Surrogate-model predictions

surrogate r²SCAN+rVV10 predicts that a Fm-3m LaTe (100)/I4/mcm Ta2B (101) junction has a work of separation of 2.2 J/m².